orthorhombic InLuO3 (Pna2_1, No. 33)
functional: ML-r2SCAN, quasi-harmonic to first order
mean linear thermal expansion at 300 K by r2SCAN: 7.5 10⁻⁶/K

tetragonal lanthanum disilicide (I4_1/amd, No. 141)
functional: ML-r2SCAN
mean linear thermal expansion at 300 K: 13.5 ppm/K

Cd3BeTe4 (I-42m)
functional: ML-r2SCAN, quasi-harmonic to first order
mean linear thermal expansion at 300 K by r2SCAN: 7.3 10⁻⁶/K

triclinic Mo5Ni2Zr3Hf2N3 (P-1, No. 2)
functional: ML-r2SCAN, quasi-harmonic to first order
mean linear thermal expansion at 300 K by r2SCAN: 6.5 10⁻⁶/K

cubic GaCo3 (Fm-3m, No. 225)
functional: ML-r2SCAN
mean linear thermal expansion at 300 K: 12.3 ppm/K

orthorhombic Co2VTa3Mg3N9 (Imm2, No. 44)
functional: ML-r2SCAN
mean linear thermal expansion at 300 K: 7.1 ppm/K

Tm4MgGa6Al6 (Im-3m)
functional: ML-r2SCAN, quasi-harmonic to first order
mean linear thermal expansion at 300 K by r2SCAN: 15.4 10⁻⁶/K

cubic PdIr3 (Fm-3m, No. 225)
functional: ML-r2SCAN
mean linear thermal expansion at 300 K: 7.9 ppm/K

Tb2FeCo2 (Cmce)
functional: ML-r2SCAN
mean linear thermal expansion at 300 K: 11.5 ppm/K

monoclinic Cr3Nb3Ti4Ca3O23 (C2/m, No. 12)
functional: ML-r2SCAN, quasi-harmonic to first order
mean linear thermal expansion at 300 K by r2SCAN: 6.8 10⁻⁶/K

TaNb5Ru6 (Immm)
functional: ML-r2SCAN, quasi-harmonic to first order
mean linear thermal expansion at 300 K by r2SCAN: 6.9 10⁻⁶/K

RbCa2IO6 (Pnnm)
functional: ML-r2SCAN, quasi-harmonic to first order
mean linear thermal expansion at 300 K by r2SCAN: 12.3 10⁻⁶/K